# Estimates from a network trained on simulations for possibly hypothetical materials (not simulated directly)

ML-r2SCAN predicts that V_O× in C15H17N3O [P-1] (O-rich) has an E_f of 3.00 eV. ML-r2SCAN+rVV10 predicts that the Cu(001)/Ti5Si3(10−10) interface (remark: this method failed a lab check) has a work of interfacial separation per unit area of 3.50 J m⁻². ML-HSE06 predicts that CsLa2LiO4 [Cmcm] has a low-frequency dielectric constant of 20.0. ML-r2SCAN+rVV10 predicts that a-Zr0.49Ti0.27Bi0.24O1.88 (remark: a learned potential made the glass) has a density of 6.02 g/cm³. ML-r2SCAN+rVV10 predicts that 1L WSi2N4/TiS2 has an unrelaxed W_sep of 0.30 J m⁻². ML-r2SCAN+rVV10 gives Ag3Br22HgK2Nb3 [P1] a CBM effective mass of 3.3 m_e. ML-HSE06 predicts that As vacancy in FeAsTe [P21] (remark: further charges may be stable) has a trap level Et − Ev (+1/0) of 0.39 eV. ML-HSE06 predicts that BaMn4O7Y [Cmc2_1] has a predicted energy gap of 2.17 eV. ML-r2SCAN predicts that amorphous SiO2/HfO2 with a mixed-oxide dipole layer (50% La, 50% W) (remark: a learned potential made the glass; this method failed a lab check; the HfO2 is largely crystalline) has a change in threshold voltage of -0.418 V. ML-r2SCAN predicts that a (112) slab of AuNZr2 [Pmmm] has a surface energy per unit area of 1.63 J m⁻². ML-r2SCAN with HSE06 band edges gives N_O in MgO5Sr4 [P3m1] (remark: further charges may be stable) a trap level Et − Ev (0/-1) of 2.35 eV. ML-r2SCAN gives Cr4InNaSe8 [F-43m] a bulk modulus B of 64 GPa.